Surrogate-model predictions

crystal, method, remark, work of separation [J/m²]
film of Ta3AlC2 (0001) on MgAu (111), ML-r²SCAN+rVV10, -, 3
Ni(001) on Sr-ended SrZrO3(010) (orthorhombic perovskite structure), ML-r²SCAN+rVV10, this method failed a lab check: a work of adhesion's change between two substrates, 1.4
P6/mmm LaZn5(10-10) on R-3m KSmS2(0001), ML-r²SCAN+rVV10, this method failed a lab check: work of separation, 0.4
film of Cu3Al (100) on MgPd (111), ML-r²SCAN+rVV10, -, 2.8
film of Pt3Ge (101) on ZnPtF6 (01-12), ML-r²SCAN+rVV10, this method failed a lab check: work of separation, 0.8
Immm Nb3B4(101) on P63/mmc Zr(10-11), ML-r²SCAN+rVV10, -, 4.7
film of RbHoSe2 (0001) on Ar (100), ML-r²SCAN+rVV10, -, 0.1
film of Os (0001) on PbSe (111), ML-r²SCAN+rVV10, this method failed a lab check: work of separation, 1.2
film of Li (111) on HfSe2 (0001), ML-r²SCAN+rVV10, this method failed a lab check: work of separation, 1.3
film of FeRh (110) on MoP (10-10), ML-r²SCAN+rVV10, -, 3.5
Pm-3m FeRh(100) on Fm-3m Cu(100), ML-r²SCAN+rVV10, -, 3.4
Pt (111)–NbSi2 (0001) interface, ML-r²SCAN+rVV10, "this method has passed no lab check, and failed one on pairs that react", 4.4
I-4 ZnIn2Te4(100) on Fm-3m MgSe(100), ML-r²SCAN+rVV10, -, 0.2
film of Cr2AlC (0001) on Co2Si (101), ML-r²SCAN+rVV10, -, 5.4
film of PdHg (101) on Ba4Ta2O9 (10-12), ML-r²SCAN+rVV10, this method failed a lab check: work of separation, 0.7
film of Pd3B (001) on BiAlO3 (11-20), ML-r²SCAN+rVV10, this method failed a lab check: work of separation, 2.1